Surrogate-model predictions

Calculations on the potassium–hydrogen complex (Kᵢ–Hᵢ) in quartz (silicon dioxide) [P3₂21] with surrogate HSE06 (remark: shallow levels aren't counted) yield a (2+/0) charge transition level below the CBM of 4.07 eV.
With ML-estimated HSE06, we obtain for the nitrogen–aluminum complex (N_Si–Al_Si) in 4H-carborundum a binding energy of the complex ((Al_Si-N_Si)²⁻ formed from Al_Si¹⁻ + N_Si¹⁻, energy released on pairing) of -0.11 eV.
Calculations on the tin–arsenic complex (Sn_Si–As_Si) in zinc-blende Si₀.₅Ge₀.₅ (ordered mixed crystal) with ML-HSE06 yield a binding energy of the complex (Fermi energy at the valence band edge, energy released on pairing) of 0.01 eV.
Calculations on Bi migration by the interstitial mechanism in In2O3 [Ia-3] (bixbyite, charge +1) with surrogate r²SCAN yield a migration barrier of 1.4 eV.